Machine-learning estimates, not calculations

## P63/mmc Nd(0001) on P-4m2 Si3Ge(112) [diamond structure (110)]
estimated r²SCAN+rVV10 results
remark: this method failed a lab check: work of separation
ideal work of separation: 2.8 J m-2

## monoclinic BiVO4 (110)/KF (100) interface
estimated r²SCAN+rVV10 results
ideal work of separation: 0.33 J m-2

## Fm-3m NdSe(100) on F-43m CdSe(100)
estimated r²SCAN+rVV10 results
remark: this method failed a lab check: work of separation
ideal work of separation: 1.08 J m-2

## PtSn2 (111)/RbGeI3 (110) interface
estimated r²SCAN+rVV10 results
remark: this method failed a lab check: work of separation
ideal work of separation: 0.26 J m-2

## NiSi2 (110)/TiAl (001) interface
estimated r²SCAN+rVV10 results
ideal work of separation: 4.12 J m-2

## SrGa4 (101)/PdAs2 (111) interface
estimated r²SCAN+rVV10 results
ideal work of separation: 2.04 J m-2

## Ir (111)/CuAu3 (111) interface
estimated r²SCAN+rVV10 results
ideal work of separation: 3.31 J m-2

## P4/mmm TiAl(101) on Im-3m Nb(110)
estimated r²SCAN+rVV10 results
ideal work of separation: 3.89 J m-2